Pnma PtSi(100) on F-43m SiC(110) by ML-r²SCAN+rVV10 with HSE06 band edges (remark: this method failed a lab check) → n-type Schottky barrier 0.74 eV
K3GdI6 (11-2) surface (#14), from the bulk band edges by ML-r²SCAN+rVV10 → E_vac − E_VBM 6.32 eV
AgInOS (#9), neutral missing Ag atom, Ag-rich by ML-r²SCAN+rVV10 → formation energy E_f 0.72 eV
NbCoGe (#216) by ML-r2SCAN meta-GGA → estimated band gap E_g 1.19 eV